crystal, space group, case, functional, remark, result
cubic ZnAl2O4(110)/monoclinic XeF3(10-1) interface, -, -, ML-r2SCAN+rVV10, this method failed a lab check, work of separation 1.69 J m-2
AsI, C2/m, (60-1) surface plane, ML-r2SCAN+rVV10, -, specific surface energy 0.18 J m-2
ZrSi3Fe4, Pbcm, -, ML-r2SCAN meta-GGA, -, B0 160 GPa
Zr, P6_3/mmc, dilute Ru solute, ML-r2SCAN meta-GGA, -, E_sol relative to the pure solute element 0.43 eV
ZrOs2/diamond(110) contact, -, -, ML-r2SCAN meta-GGA, -, interface energy E_int 3.85 J m-2
crystalline Hf3MoN4 on amorphous SiO2, -, -, ML-r2SCAN meta-GGA, a learned potential made the glass; this method failed a lab check, EWF 4.76 eV
non-crystalline Zr0.74Bi0.26O1.87, -, -, ML-r2SCAN with HSE06's shift, a learned potential made the glass; this method failed a lab check, predicted Eg (Tauc) 4.02 eV
AlGa6Sn, P-1, -, ML-r2SCAN meta-GGA, -, B0 56 GPa
AgMgP2O7, C2, -, ML-r2SCAN meta-GGA, -, hole effective mass 6.5 m_e
"bcc Ta(111)/cubic ScF3(100) interface, fit 2", -, -, ML-r2SCAN+rVV10, this method failed a lab check, work of separation 0.98 J m-2
Zn(0001) on LaAlO3(11−20) (rhombohedral perovskite structure), -, -, ML-r2SCAN+rVV10 with HSE06 band edges, -, barrier height ΦBn 1.26 eV
SrMn3Cr6Ga2O28, P-1, Sn atom occupying a Ga lattice site (SnGa), ML-DD-RSH-CAM, further charges may be stable, (+1/0) CTL above the VBM 3.01 eV
ScCo2/Ge(111) contact, -, -, ML-r2SCAN with HSE06 band edges, this method failed a lab check, barrier height ΦBn 0.38 eV
monolayer BiOCl on Mg(10-10), -, -, ML-r2SCAN+rVV10 with HSE06 band edges, this method failed a lab check, barrier height ΦBn -0.52 eV
BeGeB2N4, I-4, -, ML-r2SCAN meta-GGA, -, formation energy -0.94 eV atom⁻¹
MgIn2Se4, Fd-3m, (310) surface, ML-r2SCAN+rVV10, -, specific surface energy 0.57 J m-2
Li2PdSb6, P-31m, -, ML-r2SCAN meta-GGA, -, predicted E_gap 0.00 eV
Mg3Pt6O11, P-3m1, "Mg migration by the vacancy mechanism, charge: 2, path: the easiest", ML-HSE06 on a learned potential's paths, -, Em 1.42 eV
C11H12TcN, P2_1, -, ML-r2SCAN+rVV10, -, hole effective mass 16.9 m_e
Cd2Mg4(NH2)3F9, P2_1, (001) surface plane, ML-r2SCAN meta-GGA, -, specific surface energy 0.39 J m-2
YbMg2, P63/mmc, (10-10) surface, ML-r2SCAN+rVV10, -, vacuum work function 3.34 eV
Sn2SeO, Pmc2_1, -, ML-r2SCAN+rVV10, -, hole effective mass 0.59 m_e
Ag2GaTiS4, I-42m, -, ML-r2SCAN meta-GGA, -, average electron effective mass 1.67 m_e
"Ti5Ge3/Si(001) contact, with segregated Bi", -, -, ML-r2SCAN meta-GGA, -, interface energy E_int 0.97 J m-2